Estimates, from a fitted model

# ML-estimated fundamental gap [electronvolts]; ML-estimated heat conductivity [W/(m K)]; ML-estimated Young modulus [gigapascals]
ScZnSbSe (R3m) = 0.86 2.55 56
PtSe0.05S0.95 = 1.04 13.5 96
Cl$_2$CsIPd$_2$ = 1.44 1.95 21.1
potassium ytterbium arsenide K$_2$YbAs$_4$ (C2/c, #15) = 0.65 1.14 36.3
BaBi$_2$Cd$_9$Mg$_6$Se$_{19}$ = 1.78 0.68 46.7
Dy2O7W2 = 0.40 3.77 208
rubidium terbium selenide RbTbSe$_4$ = 1.69 1.06 45.8
As$_3$Fe$_2$Li$_4$O$_{12}$ = 2.51 3.63 106
KEuAs = 0.73 1.64 40.1
Ge$_{0.3}$Si$_{0.7}$O$_2$ = 7.32 5.2 87
Al0.56In0.44P = 2.32 18.0 105
Ag0.93Cu0.07SmSnSe4 (Imma, No. 74) = 1.00 0.65 49.9
zinc yttrium selenide ZnY$_2$Se$_4$ = 1.81 2.14 64
lithium strontium phosphide LiSrP = 2.10 3.54 85
HfC2S5 = 2.42 3.07 23.0
Cs3.94Rb0.06HgSe4HO0.5 = 1.78 0.341 17.5
iridium cobalt sulfide Ir$_{0.95}$Co$_{0.05}$S$_2$ = 0.83 13.4 150
Sm2GaN3 = 2.32 3.21 182
Cs$_3$Sb$_{1.1}$Cr$_{0.9}$Cl$_9$ = 2.20 0.383 20.2
rubidium potassium fluoride Rb$_{0.6}$K$_{0.4}$F = 10.09 1.80 37.4
Mg$_{0.2958}$Cr$_{0.6902}$Te$_{0.755}$As$_{0.259}$ = 0.65 1.92 59
ZrS1.77Se0.23 = 1.52 4.61 63
SiTeH$_9$C$_{2.92}$Ge$_{0.08}$OF$_5$ = 4.24 1.28 12.8
ClEr$_4$I$_3$O$_4$ = 4.64 2.79 61
LuAsS4 = 2.39 2.32 47.7
As$_5$HoTe$_6$ = 0.65 0.83 55
NbCu$_3$O$_{0.4}$Se$_{3.6}$ = 2.14 2.35 57
GeK$_2$Se$_4$Sr (I$\bar{4}$2d, #122) = 2.78 0.97 30.6
Al$_2$BaS$_4$ = 5.01 1.95 53
lithium lanthanum titanium oxide Li$_2$La$_2$Ti$_3$O$_{10}$ = 3.56 2.08 186
lithium chromium vanadium oxide LiCrV$_2$O$_7$ = 2.05 2.61 101
holmium niobium sulfide HoNbS$_4$ = 1.69 1.70 76